Machine-learning estimates, not calculations

[surrogate HSE06] alpha-Al2O3, vacancy left by a missing Al atom in the first coordination shell of Ni occupying one Al site: complex binding energy for total charge -2 = 1.1 eV
[ML-predicted HSE06] monoclinic ZrO2, Sn on Zr's site next to interstitial Fe (remark: shallow levels aren't counted): transition level below conduction band (-1/-2) = 1.01 eV